Output of a DFT surrogate for known or invented materials (not first-principles results)

Task: estimate the ML-r2SCAN result for a-Co52B39Si9 (remark: a learned potential made the glass).
Answer: mass per unit volume 7.19 g/cm3

Q: What does ML-r2SCAN+rVV10 give for a (103)-oriented surface of tetragonal La2O3Se3Tb2 (I-4) (remark: 4f levels left out)?
A: The ionization potential is 4.87 eV.

Q: What does ML-r2SCAN give for a neutral V_Sn center in tetragonal Au3Eu2Ga4Sn (P-4m2) (Sn-rich)?
A: The defect formation energy is 0.93 eV.

Q: What does ML-r2SCAN+rVV10 give for a-B75H19N6 (density 1.881 g/cm³) (remark: a learned potential made the glass)?
A: The elastic modulus is 183 GPa.